Surrogate-model predictions

## alpha-Al2O3 (R-3c), Li substituting for Al with one Ge atom in place of a host Al atom as its nearest neighbour
surrogate HSE06 results
pair binding energy (Ge_Al(+1) + Li_Al(+1) → Ge_Al–Li_Al(+2)): 0.03 eV

## wurtzite GaN, complex of antimony on the gallium site and a potassium atom at an interstitial site
estimated HSE06 results
binding energy for all-neutral constituents: -0.23 eV

## m-HfO2, Mn on Hf's site next to a vacancy of Hf
surrogate HSE06 results
binding energy for Mn_Hf(-1) + v_Hf(-2) → Mn_Hf–v_Hf(-3): 0.69 eV

## 4H-SiC (P63mc), silver replacing a silicon atom paired with interstitial fluorine
surrogate HSE06 results
remark: shallow levels aren't counted
-3/-4 thermodynamic level (from VBM): 2.99 eV

## α-quartz GeO2 (P3121), complex of one Mo atom in place of a host Ge atom and interstitial Be at nearest-neighbour separation
estimated HSE06 results
remark: shallow levels aren't counted
location of ε(+4/+3) above the valence band edge: 1.54 eV

## monoclinic ZrO2, F_O-Sb_Zr pair
ML-estimated HSE06 results
binding energy (attraction positive) for F_O(0) + Sb_Zr(-1) + 2 e⁻ → F_O–Sb_Zr(-3): 0.33 eV

## monoclinic Ga2O3, Be in place of one Ga atom next to Mo in place of one Ga atom
ML-HSE06 results
remark: shallow levels aren't counted
transition level above valence band (+1/0): 2.48 eV

## zinc-blende GaAs, Be_Ga-Ca_Ga pair
surrogate HSE06 results
complex binding energy for total charge -1: 0.1 eV

## wurtzite AlN, complex of a H atom at an interstitial site and an extra, interstitial Mn atom
surrogate HSE06 results
binding energy (positive if they attract) (H_i(+1) + Mn_i(0) → H_i–Mn_i(+1)): 1.36 eV

## InGaZnO4 (P2/m), Mn_Zn-V_O complex, an ordered alloy
ML-HSE06 results
remark: shallow levels aren't counted
charge transition level (+3/+2) below the conduction band minimum: 2.43 eV

## cubic diamond (C), nearest-neighbour configuration of Mo occupying one C site and an extra F atom between lattice sites
surrogate HSE06 results
remark: shallow levels aren't counted
transition level below conduction band (0/-1): 1.07 eV

## C54 TiSi2, Ni_Si + V_Si complex
estimated r2SCAN results
migration barrier: 1.15 eV

## silicon, interstitial Cu next to interstitial Si
ML-HSE06 results
remark: shallow levels aren't counted
location of ε(0/-1) above the valence band edge: 0.95 eV

## Ge (Fd-3m), Ga atom at an interstitial site in the +3 charge state, diamond-cubic
ML-estimated HSE06 results
activation energy for migration: 0.74 eV

## Hf0.5Zr0.5O2 in hafnia's polar orthorhombic form, with Hf and Zr in alternate (001) planes, nearest-neighbour pair of an interstitial Cr atom and a single P atom replacing Zr
ML-HSE06 results
remark: shallow levels aren't counted
depth of the -2/-3 level below the CBM: 0.66 eV

## zinc-blende ZnTe, interstitial He in charge state 0
ML-r2SCAN results
migration barrier: 0.64 eV

## BN (F-43m), Al on the B site next to As at a N site
estimated HSE06 results
remark: shallow levels aren't counted
ε(+1/0) − E_V: 1.19 eV